Approximate values from a learned model for materials that may not exist (not first-principles results):

Task: estimate the ML-r²SCAN result for the (010) face of orthorhombic Na<sub>2</sub>FeN<sub>2</sub> [Ibam].
Answer: specific surface energy 0.4 J/m2

Q: What does ML-r²SCAN give for the (11-1) face of monoclinic YbAl<sub>2</sub>Ge<sub>2</sub> [P2]?
A: The specific surface energy is 0.8 J/m2.

Task: estimate the ML-r2SCAN and r2SCAN+rVV10 result for triclinic BaAu<sub>2</sub>GeSe<sub>3</sub>S [P1].
Answer: static k value 13

Task: estimate the ML-r²SCAN result for triclinic GaAu<sub>4</sub>Zn<sub>7</sub> [P-1].
Answer: estimated VBM–CBM gap 0.0 eV